Estimates only: a machine-learned model predicted what each named method would give, and no value below is a calculation or measurement. Some random noise has been added.

When the 1NN complex of Ta at a site normally held by Si with one C atom in place of a host Si atom in hafnon, HfSiO4 is treated with estimated HSE06, the pairing energy (isolated neutral defects minus neutral pair, positive if bound) is 1.10 eV.
Here the energy of segregation (dopant at the optimal interface site minus dopant in the semiconductor) for substitutional Te on the Si site where amorphous Sc0.6La0.4O1.5 meets Si(001) (remark: an idealized interface; a learned potential made the glass) is given by estimated r2SCAN as -0.8 eV.
Question: For H on the Si sublattice in the first coordination shell of interstitial W in Si (Fd-3m), what is the neutral-pair binding energy in estimated HSE06? Answer: 2.3 eV.
Q: What is the estimated HSE06 neutral complex binding energy for the 1NN complex of Au at an interstitial site with In on the Si sublattice in silicon? A: 1.3 eV.
For the defect-pair binding energy (all species neutral, positive for attraction) for Mg occupying one Si site and N at an interstitial site on neighbouring sites in silicon, the estimated HSE06 value is 1.89 eV.
Within the estimated r2SCAN approximation, the segregation energy (dopant energy at the best interface site minus that inside the semiconductor) for the Li_i defect at the Hf5Si3/Si(111) interface (remark: an idealized interface) takes the value -0.8 eV.
For reference, the estimated r2SCAN+rVV10 interfacial work of separation (both surfaces relaxed, impurity retained by the one that binds it more strongly) for an interface holding O impurities at 7.2e14 cm⁻² between Mo(110) and aluminium diboride-type ScB2(10-11) (remark: this method has passed no lab check, and failed one on pairs that react) is 2.02 J/m².
In the case of an extra Zn atom between lattice sites with an interstitial Au atom as its nearest neighbour in GeO2 (P3121), the neutral complex binding energy from estimated HSE06 is about 2.2 eV.
For a single B atom replacing Si and one La atom in place of a host Ge atom on neighbouring sites in SiGe, the pair stabilization energy (energy saved by combining two neutral defects into a neutral complex) at the estimated HSE06 level of theory is about 1.06 eV.
